tetragonal NaSbH<sub>2</sub>Br<sub>2</sub>Cl<sub>6</sub> (No. 111)
functional: ML-r2SCAN+rVV10 shifted to the HSE06 gap
Δn(589 nm): 0.070

tetragonal LiYTe<sub>2</sub> (No. 109)
functional: ML-r2SCAN shifted to the HSE06 gap
Δn(589 nm): 0.089